# Learned estimates of DFT results for known or invented materials (not simulated directly)

[ML-r2SCAN+rVV10 with HSE06 band edges] Al3Sc(111) on top of cubic perovskite-structured KTaO3(110): electron barrier height = -0.51 eV
[ML-r2SCAN+rVV10 with HSE06 band edges] Cu(111) on Ta3N5(110) (pseudobrookite structure): electron barrier height = 0.34 eV
[ML-r2SCAN+rVV10 with HSE06 band edges] Ir(001) on top of rock salt-structured LiCl(001): electron barrier height = 4.24 eV
[ML-r2SCAN+rVV10 with HSE06 band edges] Os(0001) on top of ZrO2(111) (baddeleyite type): electron barrier height = 1.75 eV
[ML-r2SCAN+rVV10 with HSE06 band edges] K(110) on Y2SiO5(001) (X2 oxyorthosilicate structure): electron barrier height = 1.94 eV
[ML-r2SCAN+rVV10 with HSE06 band edges] RuAl(110) on top of wurtzite-structured BeO(11−20): electron barrier height = 5.15 eV
[ML-r2SCAN+rVV10 with HSE06 band edges] Cr(110) on CaMoO4(001) (scheelite structure): electron barrier height = 0.57 eV
[ML-r2SCAN+rVV10 with HSE06 band edges] Pb(111) on top of trigonal boria-structured B2O3(01−11): electron barrier height = 2.64 eV
[ML-r2SCAN+rVV10 with HSE06 band edges] Bi(0001) on SiO2(111) (α-cristobalite structure): electron barrier height = 4.82 eV
[ML-r2SCAN+rVV10 with HSE06 band edges] Tl(0001) on top of wurtzite-structured GaN(11−20): electron barrier height = 1.12 eV
[ML-r2SCAN+rVV10 with HSE06 band edges] Nb(110) on Y2Si2O7(111) (thortveitite structure): electron barrier height = 1.86 eV
[ML-r2SCAN+rVV10 with HSE06 band edges] Sb(0001) on MgCO3(10−14) (calcite structure): electron barrier height = 2.97 eV
[ML-r2SCAN+rVV10 with HSE06 band edges] Rh(001) on top of orthorhombic perovskite-structured NaTaO3(010): electron barrier height = 0.67 eV
[ML-r2SCAN+rVV10 with HSE06 band edges] CuZn(110) on top of Si-ended X1 oxyorthosilicate-structured La2SiO5(010): electron barrier height = 2.31 eV
[ML-r2SCAN+rVV10 with HSE06 band edges] Mg(0001) on top of fluorite-structured BaF2(110): electron barrier height = 2.30 eV
[ML-r2SCAN+rVV10 with HSE06 band edges] Al(001) on SiO2(0001) (quartz structure): electron barrier height = 2.34 eV